Machine-learning estimates, not calculations

We ran estimated DFT-HSE06 on a Ni interstitial neighboring a vanadium interstitial in cubic yttria (Ia-3) and found that its binding energy (positive if they attract) (Ni_i(+2) + vanadium_i(+3) → Ni_i–vanadium_i(+5)) is -1.52 eV.
When Ga migration by the interstitial mechanism in GeO2 (P3121) (α-quartz, charge -1) is calculated with ML-DFT-r2SCAN, the migration barrier is 1.33 eV.
We ran estimated DFT-HSE06 on the P–Te complex (PHf–TeO) in o-hafnia (Pca21) (remark: shallow levels aren't counted) and found that its transition level above valence band (+5/+3) is 1.18 eV.
When diffusion of interstitial Pt in zircon-type hafnium silicate (I41/amd) (singly positive) is calculated with ML-estimated DFT-r2SCAN, the migration barrier is 0.79 eV.
We ran ML-predicted DFT-HSE06 on Ag on Zn's site next to a vacancy of Zn in wurtzite ZnO (P63mc) and found that its binding energy (positive if they attract) (between neutral defects) is 0.8 eV.
We ran ML-estimated DFT-HSE06 on the As–Li complex (As_Si–Li_i) in diamond cubic silicon (Fd-3m) and found that its binding energy (positive if they attract) (As_Si(+1) + Li_i(+1) + 2 e⁻ → As_Si–Li_i(0)) is 0.04 eV.
When C on N's site next to Nb on Si's site in β-Si3N4 (P63/m) is calculated with ML-DFT-HSE06 (remark: shallow levels aren't counted), the transition level below conduction band (+1/0) is 5.06 eV.
When the vacancy–Cr complex (V_Zr–Cr_i) in ordered Hf0.5Zr0.5O2 (Pc) (atomically ordered alloy) is calculated with ML-DFT-HSE06, the binding energy (positive if they attract) (v_Zr(-4) + Cr_i(+1) → v_Zr–Cr_i(-3)) is 2.59 eV.
When Ga-site Mg neighboring a vanadium interstitial in wurtzite gallium nitride is calculated with ML-estimated DFT-HSE06 (remark: shallow levels aren't counted), the transition level above valence band (+2/+1) is 1.81 eV.
When the Ca–Ta complex (CaZn–TaZn) in ZnTe (zinc telluride) (F-43m) is calculated with ML-estimated DFT-HSE06, the binding energy (positive if they attract) (Ca_Zn(0) + Ta_Zn(-1) → Ca_Zn–Ta_Zn(-1)) is 0.07 eV.
When the Nb–Ti complex (NbZr–TiZr) in monoclinic zirconium dioxide (P21/c) is calculated with ML-DFT-HSE06 (remark: shallow levels aren't counted), the transition level above valence band (-1/-2) is 4.66 eV.
We ran ML-predicted DFT-HSE06 on the As–W complex (AsSi–WSi) in 4H-silicon carbide (remark: shallow levels aren't counted) and found that its transition level above valence band (+3/+2) is 0.68 eV.
We ran ML-DFT-HSE06 on the Fe–Fe complex (FeGa–FeGa) in zinc-blende gallium arsenide and found that its binding energy (positive if they attract) (Fe_Ga(0) + Fe_Ga(0) → Fe_Ga–Fe_Ga(0)) is 0.2 eV.
When the Sn–Ti complex (SnAl–TiAl) in wurtzite aluminum nitride (P63mc) is calculated with ML-estimated DFT-HSE06, the binding energy (positive if they attract) (between neutral defects) is 0.66 eV.
We ran ML-DFT-HSE06 on the Hf–Li complex (HfMg–LiMg) in MgO (magnesium oxide) (Fm-3m) (remark: shallow levels aren't counted) and found that its transition level above valence band (0/-1) is 6.17 eV.
We ran surrogate DFT-HSE06 on a Ga interstitial neighboring a vanadium interstitial in β-gallium(III) oxide (C2/m) and found that its binding energy (positive if they attract) (Ga_i(+1) + vanadium_i(0) → Ga_i–vanadium_i(+1)) is 0.89 eV.